# Estimates from a network trained on simulations for real and hypothetical materials (not calculations)

Q: What does an ML model of the study of a defect (r2SCAN, against HSE06's band edges) give for the Oᵢ defect in H₁₃C₁₀N₂O₅ (space group No. 36) (remark: further charges may be stable)?
A: The ΔHf of the defect at EF = E_VBM + Eg/2 in its most favorable growth limit is 1.9 eV.

Q: What does ML-r2SCAN+rVV10 with HSE06 band edges give for the As(Se) defect in AgAsGa₂Se₂ (space group No. 119) (under the most favorable growth conditions for the defect) (remark: further charges may be stable)?
A: The defect formation energy at mid-gap is 0.6 eV.